-- ML-estimated Young modulus of Eu2S2O7 is 92 GPa